amorphous Sb25As13Te62 | ML-HSE06 (remark: a learned potential made the glass) | predicted gap without tail states: 1.18 eV
amorphous Al59La30Si8Ta3 oxide | ML-HSE06 (remark: a learned potential made the glass) | predicted gap with tail states: 5.37 eV
amorphous Ge–Se–S (37 at.% Ge, 45 at.% Se and 18 at.% S) | ML-HSE06 (remark: a learned potential made the glass) | predicted gap without tail states: 2.23 eV
amorphous Si–Sb–Te–Se (13 at.% Si, 32 at.% Sb, 16 at.% Te and 39 at.% Se) | ML-r2SCAN+D3 (remark: a learned potential made the glass) | predicted gap without tail states: 1.45 eV
amorphous Ga–Ge–Se–S (15 at.% Ga, 19 at.% Ge, 63 at.% Se and 3 at.% S) | ML-r2SCAN+D3 (remark: a learned potential made the glass) | predicted gap without tail states: 1.65 eV
amorphous Si-Ta-Al-O-N (cation ratio Si:Ta:Al = 77:15:8, N/(N+O) = 0.4) | ML-r2SCAN (remark: a learned potential made the glass) | predicted gap with tail states: 2.43 eV
amorphous Sr-Si-O-N (cation ratio Sr:Si = 76:24, N/(N+O) = 0.17) | ML-r2SCAN (remark: a learned potential made the glass) | predicted gap with tail states: 2.26 eV
amorphous Al52Si42Mg6 oxide | ML-HSE06 (remark: a learned potential made the glass) | predicted gap with tail states: 5.54 eV
amorphous Si–Te–Se (37 at.% Si, 42 at.% Te and 21 at.% Se) | ML-HSE06 (remark: a learned potential made the glass) | predicted gap without tail states: 2.07 eV
amorphous Ge24Sb26Te39S11 | ML-HSE06 (remark: a learned potential made the glass) | predicted gap without tail states: 1.33 eV
amorphous Sb28S72 | ML-r2SCAN+D3 (remark: a learned potential made the glass) | predicted gap without tail states: 1.41 eV
amorphous Si-Al-La-O-N (cation ratio Si:Al:La = 43:40:17, N/(N+O) = 0.34) | ML-HSE06 (remark: a learned potential made the glass) | predicted gap with tail states: 4.22 eV
amorphous Ge25Ga3Ta2S52Te18 | ML-r2SCAN+D3 (remark: a learned potential made the glass) | predicted gap without tail states: 1.62 eV
amorphous Al39Sr23Te20Y18 oxide | ML-HSE06 (remark: a learned potential made the glass) | predicted gap with tail states: 4.40 eV
amorphous SiLaYAlOx (Si:La:Y:Al = 40:28:16:16) | ML-r2SCAN (remark: a learned potential made the glass) | predicted gap with tail states: 4.51 eV
amorphous Ge–Te–Se (6 at.% Ge, 78 at.% Te and 16 at.% Se) | ML-HSE06 (remark: a learned potential made the glass) | predicted gap without tail states: 1.23 eV